Estimates, from a fitted model

Columns: ML-estimated shear modulus [gigapascals]; ML-estimated Debye temperature θ_D [kelvins]; ML-estimated highest optical phonon frequency [cm⁻¹]
TmLi, 14 190 262
BaCuSb, 31 250 166
Ni3Fe0.87Al0.13, 80 460 309
TbSFe, 54 323 329
Mg2Si0.96Ge0.04, 48 575 280
Gd2Ti3Zn3Fe2O15, 71 505 738
GePd2O4, 57 401 740
MoC, 240 756 591